Estimated by a model fitted to DFT

- CuAu-I ordered InGaAs2, 1NN complex of a single Ga vacancy with the Cl_As substitutional defect, an ordered alloy: ML-predicted HSE06 (remark: shallow levels aren't counted) 0/-1 ionization level above the VBM 0.14 eV
- sapphire (Al2O3), Ag_Al-La_Al pair: ML-HSE06 (remark: shallow levels aren't counted) -1/-2 thermodynamic level (from VBM) 2.46 eV
- ferroelectric orthorhombic HfO2, O monovacancy as a nearest neighbour of Lu at a site normally held by Hf: ML-estimated HSE06 complex binding energy for total charge 0 0.51 eV
- α-quartz GeO2, nearest-neighbor pair of substitutional S on the O sublattice and Al in place of one Ge atom: estimated HSE06 binding energy for E_F pinned at mid-gap 0.14 eV
- BN in F-43m, Lu_B substitutional defect as a nearest neighbour of Hf substituting for B: ML-estimated HSE06 binding energy when E_F lies at the valence band's top 0.13 eV
- germanium, Al on Ge's site next to Cl on Ge's site: surrogate HSE06 charge-conserving binding energy for Al_Ge(-1) + Cl_Ge(+3) → Al_Ge–Cl_Ge(+2) 1.51 eV
- cubic InP in F-43m, substitutional As on the In sublattice paired with Na at an In site: ML-predicted HSE06 Fermi-level-dependent binding energy at the conduction band's bottom 0.37 eV
- zinc-blende GaAs, substitutional Ca on the Ga site in the first coordination shell of one Ag atom in place of a host Ga atom: estimated HSE06 binding energy (positive if they attract) (Ag_Ga(-2) + Ca_Ga(-1) → Ag_Ga–Ca_Ga(-3)) -0.55 eV
- 4H-SiC, 1NN complex of a single Na interstitial with the C_Si substitutional defect: surrogate HSE06 neutral complex dissociation energy 0.41 eV
- CdTe in F-43m, Ta_Cd with a neighbouring V_Cd in the -2 charge state, zinc-blende: ML-r2SCAN kinetic barrier to long-range diffusion 1.44 eV
- silicon, complex of a F interstitial and an extra, interstitial K atom: ML-HSE06 energy lowering upon pairing, F_i(+1) + K_i(+1) → F_i–K_i(+2) -0.08 eV
- InGaZnO4 in P2/m, K_Zn substitutional defect directly beside Al substituting for Ga, an ordered alloy: ML-predicted HSE06 E_B (neutral) 0.11 eV
- wurtzite GaN, Ca_Ga-N_i pair: ML-estimated HSE06 (remark: shallow levels aren't counted) ε(+1/0) − E_V 0.96 eV
- β-Ga2O3, nearest-neighbor pair of a H_i interstitial and Ni replacing a Ga atom: ML-HSE06 energy gain upon Ni_Ga(0) + H_i(+1) → Ni_Ga–H_i(+1) 0.23 eV
- YF3, I_i carrying total charge -1, orthorhombic: ML-estimated r2SCAN kinetic barrier to long-range diffusion 0.89 eV
- bixbyite Y2O3, Nb substituting for Y immediately neighbouring the Be_Y substitutional defect: surrogate HSE06 (remark: shallow levels aren't counted) +2/+1 ionization level above the VBM 0.78 eV